We used a machine-learned model to estimate what the named method would give for every value below; these are not calculations or measurements. Some random noise has been added.

Using ML-predicted r2SCAN+rVV10, we find that the relaxed work of adhesion for an overlayer of Fe(110) on O-ended PdCoO2(0001) with 2.9 atoms/nm² of N at the buried interface (remark: this method has passed no lab check, and failed one on pairs that react) is about 3.4 J/m2.
With the ML-predicted r2SCAN meta-GGA functional, the work of separation (relaxed separated slabs minus the joined interface, per unit area, with the impurity on its preferred side) for the Zn(0001)/C49-type TiSi2(001) junction incorporating 4.2e14 atoms/cm² of H (remark: not checked against measurements) works out to 1.2 J/m2.
With exchange and correlation described by ML-predicted HSE06 hybrid DFT, the binding energy (positive if they attract) (between neutral defects) for the complex formed by a Ru substitutional and Pt at an interstitial site in Si-I is 1.1 eV.
Result for FeGe (FeSi type) on Ge(001) with the Ru interstitial at the interface (remark: an idealized interface), ML-predicted r2SCAN meta-GGA level, interface segregation energy: -3.6 eV.
